Values estimated by a neural network for materials that may not exist.

calcium selenide (P63mc, hexagonal), Ca vacancy diffusion, ion charge: 2, path: the easiest | ML-HSE06 on a learned potential's paths | migration barrier: 0.6 eV